ML-r2SCAN+rVV10 shifted to the HSE06 gap gives BaAlSb3 in Cc a birefringence at long wavelengths of 0.58.

ML-r2SCAN shifted to the HSE06 gap + SOC predicts that C26H22Bi2Br6S4 in P-1 has a birefringence at long wavelengths of 0.38.

ML-r2SCAN shifted to the HSE06 gap gives Ba3Y2WO9 in P-3m1, trigonal a birefringence at long wavelengths of 0.0043.

ML-r2SCAN shifted to the HSE06 gap gives ScB12H12 in C2/c, monoclinic a birefringence at long wavelengths of 0.089.

ML-r2SCAN+rVV10 shifted to the HSE06 gap gives RbPt2RhSe6 in P-31m a birefringence at long wavelengths of 0.61.

ML-r2SCAN shifted to the HSE06 gap + SOC gives Sr4BiScTi4O15 in Cmmm, orthorhombic a birefringence at long wavelengths of 0.0108.

ML-r2SCAN+U shifted to the HSE06 gap predicts that TaV7FeNi3O21 in P4_2nm, tetragonal has a birefringence at long wavelengths of 0.072.

ML-r2SCAN+rVV10 shifted to the HSE06 gap predicts that CuMgAlTe3 in C222_1, orthorhombic has a birefringence at long wavelengths of 0.028.

ML-r2SCAN+rVV10 shifted to the HSE06 gap predicts that K6O2S in C2/m, monoclinic has a birefringence at long wavelengths of 0.032.

ML-r2SCAN shifted to the HSE06 gap predicts that Sr2Al2O5 in Ima2 has a birefringence at long wavelengths of 0.0195.

ML-r2SCAN shifted to the HSE06 gap gives CaGa2GeO6 in C2/c a birefringence at long wavelengths of 0.059.

ML-r2SCAN+U shifted to the HSE06 gap gives CrZrVO6 in P42nm a birefringence at long wavelengths of 0.093.

ML-r2SCAN+rVV10 shifted to the HSE06 gap gives BaCaI2F2 in P4/nmm, tetragonal a birefringence at long wavelengths of 0.047.

ML-r2SCAN+rVV10 shifted to the HSE06 gap predicts that Cs2MnCd3Hg2I8 in I-42d, tetragonal has a birefringence at long wavelengths of 0.039.

ML-r2SCAN+rVV10 shifted to the HSE06 gap gives MgAuInS2 in P4mm, tetragonal a birefringence at long wavelengths of 0.34.

ML-r2SCAN shifted to the HSE06 gap gives BaBe2MoN4 in Pmn2_1, orthorhombic a birefringence at long wavelengths of 0.080.

ML-r2SCAN shifted to the HSE06 gap predicts that SmBa3P3 in P6_3/mmc, hexagonal has a birefringence at long wavelengths of 0.099.

ML-r2SCAN+rVV10 shifted to the HSE06 gap predicts that C10Br7F3O3 in P-1 has a birefringence at long wavelengths of 0.259.

ML-r2SCAN+rVV10 shifted to the HSE06 gap predicts that RbCaUPS5 in P1, triclinic has a birefringence at long wavelengths of 0.164.

ML-r2SCAN+rVV10 shifted to the HSE06 gap gives VIn15Sb8As4P4 in P2_1, monoclinic a birefringence at long wavelengths of 0.082.

ML-r2SCAN shifted to the HSE06 gap + SOC predicts that NpTc(SO3)3 in P2_12_12_1, orthorhombic has a birefringence at long wavelengths of 0.063.

ML-r2SCAN+rVV10 shifted to the HSE06 gap gives CsNa2VSe4 in I-42m, tetragonal a birefringence at long wavelengths of 0.0211.

ML-r2SCAN shifted to the HSE06 gap predicts that Mg2TeS in P-4m2 has a birefringence at long wavelengths of 0.0117.

ML-r2SCAN shifted to the HSE06 gap + SOC predicts that RbSb in P21/c has a birefringence at long wavelengths of 0.56.